film of VPd3 on AlGaSb2(001); ML-r2SCAN with HSE06 band edges (remark: this method failed a lab check); electron barrier: 0.5 eV
film of Pd2Si on SiGe(100); ML-r2SCAN with HSE06 band edges (remark: this method failed a lab check); electron barrier: 0.8 eV
TiSb2 on AlN(0001); ML-r2SCAN with HSE06 band edges (remark: this method failed a lab check); electron barrier: 2.2 eV
film of HfOs on ZnO(10-10); ML-r2SCAN with HSE06 band edges (remark: this method failed a lab check); electron barrier: -0.2 eV